Machine-learning estimates, not calculations

| Formula | Space group | System | Functional | Remark | Transition level above valence band (+2/+1) [eV] |
|---|---|---|---|---|---|
| HZO (HfZrO4) | Pc | titanium–germanium defect pair (Ti_Hf–Ge_Hf), an ordered alloy | ML-predicted HSE06 | shallow levels aren't counted | 0.41 |